Estimates, from a fitted model

Columns: ML-estimated isotropic shear modulus [GPa]; ML-estimated formation energy [eV atom⁻¹]; ML-estimated hardness [gigapascals]; ML-estimated thermal conductivity [W/m·K]; ML-estimated Debye temperature θ_D [K]
Li6Ho2Ti3Si2O16 is 66 -3.13 8.6 2.16 560
Ce3HfO8 is 83 -3.78 9.2 6.1 440
Mn2Ni (Fd-3m) is 65 -0.14 3.65 22.3 410
HfFe2Se2Br14Cl4 is 5.9 -0.77 0.93 0.78 120
Fe2GeC is 75 -0.02 6.4 11.1 430
Mn0.21SeSn0.79 is 17.9 -0.51 0.96 0.96 190
Hf2GeC is 99 -0.92 4.89 26.7 380
manganese disilicide is 119 -0.28 12.1 10.3 730
Cd0.89Zn0.11O is 47.0 -1.37 4.20 4.33 340
Ca2AgI5 is 7.9 -1.46 0.65 0.58 130
ZnPd2Si2 (I4/mmm) is 49.6 -0.48 7.1 35.8 320
BaSe0.05Ru0.95O3 is 45.4 -2.06 7.7 1.53 340
HoSeF is 39.1 -3.13 4.03 3.88 270
NiSn2 (I4/mcm) is 39.5 -0.24 3.80 47.6 250
CeTi2 is 20.4 -0.04 1.68 9.4 210
LaAg(SO4)2 is 25.4 -2.04 2.75 1.43 330
V0.01Ti0.99Co is 56 -0.43 5.1 36.0 400
CsBaH3 is 10.8 -0.48 1.34 2.03 180
NbCu2 is 74 -0.03 4.63 56 380
NbOZr is 98 -1.92 9.6 23.2 430
CeS2O8 is 19.6 -2.11 3.79 2.67 310
As0.4Sb0.6 (Cmce) is 21.7 0.00 2.00 3.39 200
Ge0.98Si0.02 is 49.8 -0.03 6.8 16.8 370
MnBeO3 is 109 -2.29 13.5 11.4 750